According to ML-hybrid DFT (HSE06), PO2F in Fdd2 has a predicted band gap of 8.1 eV.
At the ML-hybrid DFT (HSE06) level, BiMg₂InO₆ in R3 shows a predicted band gap of 2.7 eV.
According to ML-hybrid DFT (HSE06), ordered MgTe₀.₂₅S₀.₇₅ in Pmn2₁ has a predicted band gap of 3.8 eV.
According to ML-HSE06+D3, HgSn₇(SCP)₈F₈ in Cm has a predicted band gap of 2.1 eV.
According to ML-hybrid DFT (HSE06), Ca₃Zr₃AlN₇ in C2/m has a predicted band gap of 1.5 eV.
According to ML-hybrid DFT (HSE06), AlTi₃S₆ in C2/c has a predicted band gap of 0.7 eV.
At the ML-hybrid DFT (HSE06) level, TlPt(SO4)2 in C2/m shows a predicted band gap of 2.6 eV.
According to ML-hybrid DFT (HSE06), Fr₃RbY₃AlS₈ in Cm has a predicted band gap of 3.2 eV.
At the ML-hybrid DFT (HSE06) level, BaSrAuSb in F4̄3m shows a predicted band gap of 0.9 eV.
According to ML-hybrid DFT (HSE06), Na₃HgBiO in Cmcm has a predicted band gap of 0.0 eV.
At the ML-hybrid DFT (HSE06) level, GeTi₂O₆ in Pnma shows a predicted band gap of 4.2 eV.
According to ML-hybrid DFT (HSE06), HgSn12Se24 in R-3 has a predicted band gap of 0.0 eV.
According to ML-HSEsol, CaZn15Be8Te8Se16 in P1 has a predicted band gap of 2.8 eV.
At the ML-hybrid DFT (HSE06) level, C8H10MnN12 in P-1 shows a predicted band gap of 2.9 eV.
According to ML-hybrid DFT (HSE06), NaTl₂SrBr₅ in Cmc2₁ has a predicted band gap of 3.9 eV.
At the ML-hybrid DFT (HSE06) level, Al₄NS₂Br₅ in R3̄c shows a predicted band gap of 3.6 eV.
At the ML-hybrid DFT (HSE06) level, ordered Sr₀.₆₂₅Ca₀.₃₇₅ in Cmmm shows a predicted band gap of 0.0 eV.
According to ML-hybrid DFT (HSE06), Li₅AlGaBS₇ in C2/c has a predicted band gap of 3.9 eV.
At the ML-hybrid DFT (HSE06) level, (SeF₆)(F₂) in C2/m shows a predicted band gap of 5.3 eV.
According to ML-hybrid DFT (HSE06), Nb₇Co₈Ni₂₈IrRu₄ in R3̄m has a predicted band gap of 0.0 eV.
At the ML-hybrid DFT (HSE06) level, La₃ScP₄ in C2/m shows a predicted band gap of 0.0 eV.
At the ML-HSE06 with spin-orbit coupling level, Ra₂HfIn₂Ag₂S₈ in Pbam shows a predicted band gap of 1.7 eV.
At the ML-HSE06 with spin-orbit coupling level, C₉H₁₈N₂O₃S in P1̄ shows a predicted band gap of 6.0 eV.
According to ML-GW (G0W0 from r2SCAN), Mg3U9Cd2Ge3O26 in C2221 has a predicted band gap of 0.9 eV.